# Predictions of a model fitted to DFT (not calculations)

crystal & method & shortest distance across [Å] \\
\hline
TiZr$_{2}$(100) (Fd$\bar{3}$m) with a MAX-phase V$_{2}$GaC(0001) overlayer & ML-r2SCAN+rVV10 & 2.59 \\
orthorhombic MgGeN$_{2}$(100) with an orthorhombic CuTe(001) overlayer & ML-r2SCAN+rVV10 & 2.48 \\